crystal & functional & CPD [eV] \\
\hline
Im-3m W (111) covered by Fm-3m TaC (100) & ML-r2SCAN+rVV10 & -0.63 \\